Machine-learning estimates for materials that may not exist (not first-principles results).

According to ML-r2SCAN meta-GGA, the (100) surface of Bi15FeV16O64 [I-4m2] has an ionization potential (IP) of 7.0 eV.

At the ML-r2SCAN meta-GGA level, Y6WO12(032) [P-1] shows a surface energy of 1.0 J m-2.

According to ML-HSE06 hybrid DFT, As2(SO4)3 [P2/c] has an estimated band gap of 6.1 eV.

At the ML-r2SCAN meta-GGA level, La2IrAl8 [P4/mmm] shows a Drude plasma frequency of 4.4 eV.

According to ML-r²SCAN+rVV10 with HSE06 band edges, the SrCaGe (001)/Mg3P2O8 (011) interface has a valence-band edge of SrCaGe above that of Mg3P2O8 of 5.5 eV.

At the ML-r²SCAN+rVV10 level, Pnma Ni2Si(100) on P63/mmc Zn(0001) (remark: this method failed a lab check) shows a W_sep of 2.8 J m-2.

According to ML-r²SCAN+rVV10, non-crystalline germanium-silicon-phosphorus-tellurium (32 at.% Ge, 6 at.% Si, 17 at.% P and 45 at.% Te) (remark: a learned potential made the glass) has a formation energy per atom (E_form) of 0.1 eV/atom.

According to ML-r2SCAN meta-GGA, CrN2 [P63/mmc] has an estimated band gap of 0.6 eV.